## CrCoRh6 (001) surface (P4/mmm, no. 123)
ML-r2SCAN results
surface formation energy: 2.47 J/m2

## ZnS (F-43m), (110) surface
ML-r2SCAN+rVV10 results
surface formation energy: 0.70 J/m2

## Lu4Be4CdSe6O5 (1-10) surface (P1, no. 1)
ML-r2SCAN+rVV10 results
surface formation energy: 0.83 J/m2

## NaSrCr2AsS6 (011) surface (Ima2, no. 46)
ML-r2SCAN+rVV10 results
surface formation energy: 0.56 J/m2

## BaScPd2In2 (01-11) surface (P-3m1, no. 164)
ML-r2SCAN results
surface formation energy: 0.80 J/m2

## Ge5OSe4 (112) surface (C2, no. 5)
ML-r2SCAN+rVV10 results
surface formation energy: 0.33 J/m2

## CsIr4HfAl2Ge (P4/nmm), (001) surface
ML-r2SCAN+rVV10 results
surface formation energy: 0.16 J/m2

## CaScAlTe15Ir8 (P3m1), (02-21) surface
ML-r2SCAN+rVV10 results
surface formation energy: 0.87 J/m2